Q: What does ML-r²SCAN+U give for CoSiNb<sub>2</sub>O<sub>8</sub> (space group No. 9)?
A: The energy of formation is -2.70 eV per atom.

Task: estimate the ML-HSE06+SOC result for the Al<sub>x</sub>Ga<sub>1−x</sub>N (x = 0.6875)–In<sub>x</sub>Ga<sub>1−x</sub>N (x = 0.0625) heterointerface, pseudomorphic on GaN(0001) (remark: this method failed a lab check).
Answer: hole barrier from the first layer into the second -0.47 eV

Q: What does ML-hybrid DFT (HSE06) give for lithium magnesium nitride (space group No. 14)?
A: The electronic permittivity is 4.49.

Q: What does ML-DFT (r2SCAN) give for an yttrium diboride/indium phosphide (100) Schottky contact?
A: The interface energy is 0.02 J/m².

Q: What does ML-r²SCAN+rVV10 give for the (010) surface of ZnTe2 (space group Pnnm)?
A: The surface energy is 0.32 J/m².

Q: What does ML-r²SCAN+rVV10 give for amorphous Ge<sub>26</sub>As<sub>32</sub>Se<sub>42</sub> (at.%) (remark: a learned potential made the glass)?
A: The Young's modulus is 23.5 GPa.

Task: estimate the ML-r²SCAN+rVV10 result for a LiBaMgSiN<sub>3</sub>(100) slab (space group No. 12).
Answer: surface energy 1.02 J/m²

Task: estimate the ML-r²SCAN with HSE06 band edges result for a Ta<sub>3</sub>B<sub>4</sub>/4H-SiC (0001) Schottky contact (remark: this method failed a lab check).
Answer: electron barrier 0.95 eV

Task: estimate the ML-hybrid DFT (HSE06) result for TaBePbF<sub>9</sub> (space group No. 2).
Answer: estimated band gap 7.01 eV

Task: estimate the ML-r²SCAN with HSE06 band edges result for a ruthenium aluminide/4H-SiC (000-1) Schottky contact (remark: this method failed a lab check).
Answer: electron barrier 2.08 eV

Q: What does an ML model of a learned potential give for amorphous Ge<sub>27</sub>Se<sub>27</sub>S<sub>46</sub> (at.%)?
A: The density is 2.90 g/cm³.

Task: estimate the ML-r²SCAN+D3 result for amorphous Ge<sub>26</sub>Se<sub>45</sub>S<sub>29</sub> (at.%) (remark: a learned potential made the glass).
Answer: formation energy -0.16 eV/atom

Task: estimate the ML-r²SCAN+rVV10 result for amorphous Si45P22Ni19Mg14 oxide (remark: a learned potential made the glass).
Answer: Young's modulus 68 GPa

Task: estimate the ML-DFT (r2SCAN) result for LiInS2 (space group I-42d).
Answer: static permittivity 7.6

Task: estimate the ML-hybrid DFT (HSE06) result for Ca<sub>3</sub>AuAl<sub>4</sub>(HPO<sub>4</sub>)<sub>4</sub>(PO<sub>4</sub>)<sub>4</sub>·8H<sub>2</sub>O (space group No. 1).
Answer: estimated band gap 2.58 eV

Task: estimate the ML-DFT (r2SCAN) result for YSc8GaS10 (space group P-1).
Answer: shear modulus 54 GPa